Properties predicted by machine learning for known or invented materials

ML-r2SCAN+rVV10 predicts that a neutral Te vacancy in CuGe2Te3 (P63/mmc) (Te-rich) has a defect formation energy of 1.2 eV.